# Predictions of a model fitted to DFT for real and hypothetical materials (not first-principles results)

According to ML-r²SCAN, Co2C [Pnnm] has a daylight through a 10 nm film of 20.9 %.
At the ML-HSE06 with spin–orbit coupling level, Zn0.0625Mg0.9375S0.0625Se0.9375/In0.625Al0.25Ga0.125As0.3125P0.6875, pseudomorphic on InP(001) shows a predicted second layer's gap of 1.52 eV.